Properties predicted by machine learning for known or invented materials (not simulated directly):

TaGe2 on AlN(10-10)
functional: ML-r²SCAN
interfacial energy γ: 2.40 J/m^2

film of Pd on H-terminated diamond (111)
functional: ML-r²SCAN
interfacial energy γ: 0.48 J/m^2

film of MnSi on ZnTe (110)
functional: ML-r²SCAN
interfacial energy γ: 2.24 J/m^2

film of Pt₂Sn₃ on c-BN (001)
functional: ML-r²SCAN
interfacial energy γ: 4.79 J/m^2

film of Er₅Si₃ on AlGaAs₂ (001)
functional: ML-r²SCAN
interfacial energy γ: -0.75 J/m^2

CoSn2 on AlGaN2(0001)
functional: ML-r²SCAN
interfacial energy γ: 1.31 J/m^2

film of Y₃Si₅ on AlGaAs₂ (001)
functional: ML-r²SCAN
interfacial energy γ: -0.05 J/m^2

film of BaSi₆ on O-terminated diamond (001)
functional: ML-r²SCAN
interfacial energy γ: -4.28 J/m^2